Formula  Symmetry  Case  Functional  Migration barrier [eV]
wurtzite-derived cadmium germanium nitride  -  Ge vacancy migration, ion charge: 3, path: the easiest  ML-r2SCAN on a learned potential's paths  2.28
La2NiPt3Zn4  P-4m2, tetragonal  Zn vacancy migration, path: the easiest  ML-r2SCAN on a learned potential's paths  0.93
ZnGeSb2  I-42d  Zn migration by the interstitial mechanism, charge: 2, path: the easiest  ML-HSE06 on a learned potential's paths  0.44
vanadium monosulfide (VS)  C2, monoclinic  S interstitial migration, path: the easiest  ML-r2SCAN on a learned potential's paths  0.68
barium orthoplumbate (Ba2PbO4)  Pnma, orthorhombic  Ba vacancy migration, ion charge: 2, path: the easiest  ML-HSE06 on a learned potential's paths  0.96
Cu2CdGeS4  I-42m  Cu migration by the interstitial mechanism, charge: 1, path: the easiest  ML-HSE06 on a learned potential's paths  0.24
titanium dicarbide (TiC2)  I4_1/amd, tetragonal  C vacancy migration, path: the easiest  ML-r2SCAN on a learned potential's paths  1.25
Mn3PtN  Pm-3m, cubic  Pt interstitial migration, path: the easiest  ML-r2SCAN on a learned potential's paths  0.80
Li2Zn3S4  P-42m, tetragonal  S interstitial migration, path: the easiest  ML-HSE06 on a learned potential's paths  0.53
AcCrSbO6  Cc, monoclinic  Cr vacancy migration, ion charge: 2, path: the easiest  ML-r2SCAN+U on a learned potential's paths  2.05
Cd5Ta4O15  P-3m1, trigonal  O vacancy migration, ion charge: -2, path: the easiest  ML-r2SCAN on a learned potential's paths  0.88
ordered Sn0.5Ge0.5Se  Pmn2_1, orthorhombic  Sn vacancy migration, ion charge: 1, path: the easiest  ML-r2SCAN+rVV10 on a learned potential's paths  0.94
BaNi3Se4  C2/m  Ni migration by the vacancy mechanism, charge: 1, path: the easiest  ML-r2SCAN+rVV10 on a learned potential's paths  0.94
Zr3Te4  C2/m, monoclinic  Te vacancy migration, path: the easiest  ML-r2SCAN on a learned potential's paths  1.49
silver indium selenide (AgInSe2)  R-3m, rhombohedral  Ag interstitial migration, path: the easiest  ML-r2SCAN on a learned potential's paths  0.06
ZnPd7  Fm-3m, cubic  Pd vacancy migration, path: the easiest  ML-r2SCAN on a learned potential's paths  0.95
Cr6Pt7Sc16  Fm-3m, cubic  Sc interstitial migration, path: the easiest  ML-r2SCAN on a learned potential's paths  1.11
AuGaO2  P6_3/mmc, hexagonal  O interstitial migration, ion charge: -2, path: the easiest  ML-r2SCAN on a learned potential's paths  0.72
Ti23Cu3AsS10  P4/mmm, tetragonal  Cu vacancy migration, path: the easiest  ML-r2SCAN on a learned potential's paths  2.13
Cd3BeTe4  Pmn21  Cd migration by the vacancy mechanism, charge: 2, path: the easiest  ML-HSE06 on a learned potential's paths  0.85
Mg6GaSn2  Immm, orthorhombic  Sn vacancy migration, path: the easiest  ML-r2SCAN on a learned potential's paths  1.26
Ti5Cu2O12  C2/m, monoclinic  Ti vacancy migration, ion charge: 3, path: the easiest  ML-r2SCAN on a learned potential's paths  1.69
ZnTeSeO5  Cc, monoclinic  Te vacancy migration, ion charge: 2, path: the easiest  ML-r2SCAN+U on a learned potential's paths  1.39
RaNiO3  Pnma, orthorhombic  Ra vacancy migration, ion charge: 2, path: the easiest  ML-HSE06 on a learned potential's paths  1.71
K8TaMo7O24  Pm-3m, cubic  Mo vacancy migration, path: the easiest  ML-r2SCAN on a learned potential's paths  3.43
ordered Hg0.125Zn0.875Se  F-43m, cubic  Zn vacancy migration, ion charge: 2, path: the easiest  ML-r2SCAN on a learned potential's paths  1.27
PrRhIn4  Cmcm, orthorhombic  Rh vacancy migration, path: the easiest  ML-r2SCAN on a learned potential's paths  1.96
Lu2C3  I-43d  C migration by the vacancy mechanism, path: the easiest  ML-r2SCAN on a learned potential's paths  1.90
CsCeNb2O7  Cmcm, orthorhombic  Nb vacancy migration, ion charge: 2, path: the easiest  ML-HSE06 on a learned potential's paths  2.35
Nd3YO6  R-3, rhombohedral  Nd interstitial migration, ion charge: 3, path: the easiest  ML-r2SCAN on a learned potential's paths  1.30
La3CuSiSe7  P6_3, hexagonal  Cu interstitial migration, ion charge: 1, path: the easiest  ML-r2SCAN+rVV10 on a learned potential's paths  0.20
PdPt2  Fm-3m, cubic  Pt interstitial migration, path: the easiest  ML-r2SCAN on a learned potential's paths  0.71